Surrogate-model predictions

[ML-estimated r²SCAN+rVV10] HfGe₂(010)/CaGeN₂(001) stack (remark: this method failed a lab check: work of separation): work of separation per unit area = 2.55 J/m²
[ML-estimated r²SCAN+rVV10] Fm-3m CoSi2(110) on R-3m B6As(01-12) (remark: this method failed a lab check: work of separation): work of separation per unit area = 3.15 J/m²
[ML-estimated r²SCAN+rVV10] Ac(100)/Ti₃AlC(100) stack: work of separation per unit area = 2.2 J/m²
[ML-estimated r²SCAN+rVV10] CuAu(101)/Mo₂N(001) (remark: this method has passed no lab check, and failed one on pairs that react): interface separation energy = 2.79 J/m²
[ML-estimated r²SCAN+rVV10] I-4 ZnIn2Se4(100) on F-43m ZnSe(110): work of separation per unit area = 0.34 J/m²
[ML-estimated r²SCAN+rVV10] Sn(110)/CuInTe₂(103) stack (remark: this method failed a lab check: work of separation): work of separation per unit area = 0.75 J/m²
[ML-estimated r²SCAN+rVV10] Pd₇Se₂(100)/Ti(0001) stack: work of separation per unit area = 4.41 J/m²
[ML-estimated r²SCAN+rVV10] Ir₂P(111)/Ni₃N(0001) stack: work of separation per unit area = 3.97 J/m²
[ML-estimated r²SCAN+rVV10] Mo₃Si(111)/Tm(0001) stack: work of separation per unit area = 3.87 J/m²
[ML-estimated r²SCAN+rVV10] P63/mmc Zn(0001) on P63/mmc InSe(0001) (remark: this method failed a lab check: work of separation): work of separation per unit area = 0.35 J/m²
[ML-estimated r²SCAN+rVV10] V(110)/NaTaO₃(001) (remark: this method failed a lab check: a work of adhesion's change between two substrates): interface separation energy = 2.46 J/m²
[ML-estimated r²SCAN+rVV10] AgGaTe₂(101)/Xe(111) stack: work of separation per unit area = 0.16 J/m²